MgCdSi2P4 (space group I-4), interstitial Al by ML-r2SCAN, against HSE06's band edges -> deepest defect transition level, from the nearer of the VBM and CBM 0.73 eV